This document contains no calculations or measurements, only machine-learned estimates of what each named method would give. Some random noise has been added.

For the Cl interstitial at the interface that Si(111) forms with Mo3Ge (A15) (remark: an idealized interface), we find the ML-estimated r2SCAN segregation energy (final minus initial energy as the dopant leaves the semiconductor interior for the best interface site) to be about -2.3 eV.
Using ML-estimated r2SCAN, we find that the impurity-modified work of separation for RuAl(110) bonded to MgAl2O4(001) (spinel structure) with a sheet density of 2.3e14 H atoms per cm² in between (remark: not checked against measurements) is 0.6 J/m².
For the 1NN complex of Fe substituting for Si with the N_O substitutional defect in hafnon, HfSiO4, the ML-estimated HSE06 complex binding energy (sum of the two neutral formation energies minus that of the neutral pair) is 1.6 eV.
[ML-estimated HSE06] The overall cluster binding energy (all species neutral, positive when more stable than the fully separated parts) for a cluster of one Se and one Te substituted next to a vacancy in Ge is 4.7 eV.
With exchange and correlation described by ML-estimated r2SCAN+rVV10, the relaxed work of separation (cost per unit area of detaching the film, with the impurity on the more favourable face) for Pb(111)/ZrO2(-111) (baddeleyite structure) with an amount of Cl equivalent to 3/4 ML between film and substrate (remark: this method failed a lab check: a work of adhesion's change between two substrates) is 0.9 J/m².
Property: complex binding energy (sum of the two neutral formation energies minus that of the neutral pair); system: the nearest-neighbour configuration of the Hf interstitial and a single Zn atom replacing Ga in GaSb; ML-estimated HSE06 value: 1.15 eV.
Applied to the first-neighbour pair formed by the Si monovacancy and Cr occupying one Si site in SiO2 (P3221), ML-estimated HSE06 gives the pair binding energy (neutral charge states, negative if unbound) as about 2.74 eV.
The value we adopt for the ML-estimated HSE06 complex binding energy (sum of the two neutral formation energies minus that of the neutral pair) of substitutional N on the O site and P occupying one O site on neighbouring sites in SnO2 is 2.13 eV.
The entry for an interface holding N at an areal density of 10.1 nm^-2 between W(110) and SrMoO3(110) (cubic perovskite structure) (remark: not checked against measurements) records the ML-estimated r2SCAN work of adhesion (energy per area to part the interface into relaxed surfaces, leaving the impurity where the energy is lower) as 1.73 J/m².
With exchange and correlation described by ML-estimated r2SCAN, the interfacial dopant segregation energy for the Au_i defect at the interface of amorphous ErLaO3 on Si(001) (remark: an idealized interface; a learned potential made the glass) is -1.45 eV.
We report the ML-estimated r2SCAN dopant segregation energy for TaN on Si(111) with an interstitial Zr atom at the interface (remark: an idealized interface) as -2.0 eV.
If ML-estimated HSE06 is used for a pair of adjacent defects in monoclinic ZrO2 comprising La on the Zr sublattice and the Cu_i defect, the resulting binding energy (separated minus paired, all defects neutral) is 4.33 eV.
With ML-estimated HSE06, the pair binding energy (energy of the isolated neutral defects minus that of the neutral pair) for substitutional Ru on the Si site and Bi occupying one Si site in adjacent positions in the SiGe lattice is about 1.3 eV.
Property: neutral complex binding energy; system: the Nb interstitial and an extra Hf atom between lattice sites in adjacent positions in the diamond lattice; ML-estimated HSE06 value: 5.3 eV.
For the Mg/Ge(001) interface with the Sn-on-Ge substitution (remark: an idealized interface), ML-estimated r2SCAN gives the segregation energy (energy change on moving the dopant from inside the semiconductor to its most stable interface site) as 0.1 eV.
Turning to the NiAl(110)/YF3(010) (β-YF3 structure) interface with 0.56 ML of Zr (remark: this method failed a lab check: a work of adhesion's change between two substrates), the ML-estimated r2SCAN+rVV10 relaxed separation work (lower of the values for leaving the impurity on the film or on the substrate) amounts to 0.97 J/m².
When the Ru(0001)/RuO2(110) (rutile structure) boundary decorated with 0.40 ML of N (remark: this method has passed no lab check, and failed one on pairs that react) is treated with ML-estimated r2SCAN+rVV10, the work of adhesion (energy per area to part the interface into relaxed surfaces, leaving the impurity where the energy is lower) is about 1.9 J/m2.
[ML-estimated r2SCAN] The best-site segregation energy for a single Ti interstitial at an interface site in the TiGe2 (C54)/Si(111) stack (remark: an idealized interface) is -1.5 eV.
